Machine-learning estimates, not calculations

zinc-blende SiGe, single N atom replacing Si and one P atom in place of a host Ge atom side by side, an ordered alloy | estimated HSE06 | binding energy (positive if they attract) (N_Si(-1) + P_Ge(+1) → N_Si–P_Ge(0)): 1.18 eV
bulk 2H-WS2, Ge(i) carrying total charge +2 | ML-estimated r2SCAN | diffusion barrier: 1.3 eV
Ti, C_Ti + V_Ti complex, hcp | surrogate r2SCAN | activation energy for migration: 1.64 eV
hafnon, HfSiO4, Sr occupying one Hf site directly beside N substituting for O | ML-HSE06 | binding energy for N_O(+4) + Sr_Hf(-1) → N_O–Sr_Hf(+3): 3.68 eV